ML estimates for materials that may not exist (not simulated directly)

crystal	space group	theory	interband ε2 (1.25 eV)
ScCuNi5Rh6	I-42m	ML-DFT-r2SCAN	50.8
ZrTi3Nb3	P21/m	ML-DFT-r2SCAN	40.5
ZrMg9Pd3	C2/m	ML-DFT-r2SCAN	26.9
Mn5Si3	Cmmm	ML-DFT-r2SCAN	27.6
Ag4InTl	C2/m	ML-DFT-r2SCAN	26.8
La2RhGa10	I4/mmm	ML-DFT-r2SCAN	33.6
ZrCoAl11	C2/m	ML-DFT-r2SCAN	57.2
Y6Hf2Ni4Ge12Pt9Rh5	P4/nmm	ML-DFT-r2SCAN	25.9
Y5GaSb4	R-3m	ML-r2SCAN+rVV10	14.3
WPt2Rh	Ama2	ML-DFT-r2SCAN	38.1
Zr3NbAu2C2	P3m1	ML-DFT-r2SCAN	26.9
CaLaAl14	P-6m2	ML-DFT-r2SCAN	67
MgRh2Bi	I4/mmm	ML-DFT-r2SCAN	22.3
La2TiGa5	Cmcm	ML-DFT-r2SCAN	31.5
Sr2Ir2In3	C2/m	ML-DFT-r2SCAN	22.8
C3Sb5As	P-1	ML-r2SCAN+rVV10	15.5